Estimates, from a fitted model

Table. ML-estimated highest zone-centre phonon frequency [cm-1].
RbAgBr₃, 181
As₂Pt₃Se₈, 273
K₂LiGaF₆, 550
Na₀.₅Ag₀.₅CoO₂.₀₅₈, 632
HoMn₀.₃Pd₀.₇O₃, 659
GeNCl (R3m, No. 160), 884
CsGeClO₆ (P312, No. 149), 1000
Ca₃Mg₃Sn₃As₆P₂, 330
VPRuO7, 1182
K₃PrZn₂F₁₀, 523
CuBr0.4F1.6, 531
chlorine pentafluoride, 879
CsRhC₂, 1820
CsSCP, 1592
ScSeI, 281
Co₃Cu₂S₂, 399
H₄NbIO₄, 3187
GaAs₀.₉Sb₀.₁, 270
Cs₂Cu₃Si₅O₁₄, 1130
Pd(SH)2, 2323
ScEuSi₄N₇, 1032
Gd₆Co₈Ni₃, 259
Ta₀.₈₅Nb₀.₁₅C₀.₉₉ (Fm3̄m, No. 225), 650
cesium tetrabromopalladate(II), 240
Ba₀.₉₅Rh₀.₀₅Rb₈As₄, 181
HIO₄, 1914
CsNbSi₃O₉, 1151
Ho4Sn3S12, 354
Rb₂Li₂TePd₄F₁₆, 612
lutetium(III) bromide, 209
Na₂Sc₃MnAl₃F₂₄, 734
CAuO, 1768